{"formula": "LaPd2As2", "sg": "I4/mmm", "xc": "ML-r2SCAN", "transverse sound speed [km/s]": 2.14}
{"formula": "Be2ZnB", "sg": "I-4", "xc": "ML-r2SCAN", "transverse sound speed [km/s]": 4.87}
{"formula": "monoclinic C₆K₅N₆Re", "sg": "C2/m, no. 12", "xc": "ML-r2SCAN+rVV10", "transverse sound speed [km/s]": 1.80}
{"formula": "rhombohedral IrNi₂Si₄", "sg": "R-3m, no. 166", "xc": "ML-r2SCAN", "transverse sound speed [km/s]": 3.28}
{"formula": "trigonal CaInSrZn", "sg": "P-31m, no. 162", "xc": "ML-r2SCAN", "transverse sound speed [km/s]": 2.13}
{"formula": "monoclinic Au₄Mo₃O₁₄Pd", "sg": "C2, no. 5", "xc": "ML-r2SCAN", "transverse sound speed [km/s]": 1.55}
{"formula": "tetragonal Bi₃IrLa₂Pd₄", "sg": "P-4m2, no. 115", "xc": "ML-r2SCAN", "transverse sound speed [km/s]": 1.22}
{"formula": "monoclinic AuPdS₄", "sg": "P2/m, no. 10", "xc": "ML-r2SCAN", "transverse sound speed [km/s]": 1.95}
{"formula": "tetragonal GaReRh", "sg": "P4/nmm, no. 129", "xc": "ML-r2SCAN", "transverse sound speed [km/s]": 2.75}
{"formula": "tetragonal CrPdV₂", "sg": "P4/mmm, no. 123", "xc": "ML-r2SCAN", "transverse sound speed [km/s]": 2.77}
{"formula": "monoclinic LaSb₄Sc₃", "sg": "P2/c, no. 13", "xc": "ML-r2SCAN+rVV10", "transverse sound speed [km/s]": 2.56}
{"formula": "hexagonal AlCo₃Zr₂", "sg": "P6₃/mmc, no. 194", "xc": "ML-r2SCAN", "transverse sound speed [km/s]": 2.82}